Task: estimate the ML-r2SCAN+rVV10 result for the (100) surface of Ca2Sn (Pnma).
Answer: surface energy γ 0.78 J/m2

Task: estimate the ML-r2SCAN and HSE06 result for LaAl$_{3}$(BO$_{3}$)$_{4}$ (C2).
Answer: static dielectric constant 10.9

Task: estimate the ML-r2SCAN result for AsSeB (P2$_{1}$/c).
Answer: bulk modulus K 22.9 GPa

Q: What does ML-r2SCAN+rVV10 with HSE06 band edges give for Sb(01$\bar{1}$2)/ML WS$_{2}$ (remark: this method failed a lab check)?
A: The n-SBH is 0.52 eV.